ML estimates for known or invented materials (not simulated directly)

We ran ML-DFT (r2SCAN) on V5TiN6 (space group C2/m) and found that its C12 is 148 GPa.

We ran ML-DFT (r2SCAN) on Te3Y7 (space group C2/m) and found that its C12 is 39 GPa.

We ran ML-DFT (r2SCAN) on Y7GaAg9Au5 (space group P4/mmm) and found that its C12 is 76 GPa.

We ran ML-r²SCAN+rVV10 on SnSe4 (space group P4/n) and found that its C12 is 12 GPa.

When Ir2Ag3NiHo3 (space group P-62m) is calculated with ML-DFT (r2SCAN), the C12 is 94 GPa.

When Mg3Sc2Ba2 (space group C2/m) is calculated with ML-DFT (r2SCAN), the C12 is 20 GPa.

When ordered Mg0.5Zn0.0625Cd0.4375O (space group P1) is calculated with ML-DFT (r2SCAN), the C12 is 99 GPa.

We ran ML-r²SCAN+U and HSE06 on NiZnCaF6 (space group P42nm) and found that its C12 is 103 GPa.

We ran ML-r²SCAN+rVV10 on C4H10CdBr4F6N2 (space group C2/c) and found that its C12 is 13 GPa.

We ran ML-DFT (r2SCAN) on SnPd2Rh2AuS5 (space group P21/m) and found that its C12 is 82 GPa.

When Rh3VAlZr (space group P-3m1) is calculated with ML-DFT (r2SCAN), the C12 is 144 GPa.

When Al4Au3AgCa2 (space group P-4m2) is calculated with ML-DFT (r2SCAN), the C12 is 51 GPa.

When ZnY2Si (space group Amm2) is calculated with ML-DFT (r2SCAN), the C12 is 54 GPa.

We ran ML-DFT (r2SCAN) on CuNiBaGe (space group R3m) and found that its C12 is 58 GPa.

We ran ML-DFT (r2SCAN) on Bi4Sn10In4YLi5 (space group Cmcm) and found that its C12 is 29 GPa.

We ran ML-r²SCAN+rVV10 on GaAlTe3 (space group I4/mmm) and found that its C12 is 16 GPa.

We ran ML-DFT (r2SCAN) on Co16Mn6Si7 (space group Fm-3m) and found that its C12 is 125 GPa.

We ran ML-DFT (r2SCAN) on Pd3Ca2Ge2 (space group C2/m) and found that its C12 is 59 GPa.

When RhNiTi4 (space group P4/mmm) is calculated with ML-DFT (r2SCAN), the C12 is 100 GPa.

When Ni6HfGe6 (space group P6/mmm) is calculated with ML-DFT (r2SCAN), the C12 is 114 GPa.

We ran ML-r²SCAN and HSE06 on Ba5Pt2O11 (space group C2/c) and found that its C12 is 64 GPa.

When K2GeSi6O15 (space group Cc) is calculated with ML-DFT (r2SCAN), the C12 is 21 GPa.

We ran ML-DFT (r2SCAN) on Zr2Pd2GaBi (space group I-42d) and found that its C12 is 93 GPa.

We ran ML-DFT (r2SCAN) on RuMoCaP2 (space group I-4m2) and found that its C12 is 106 GPa.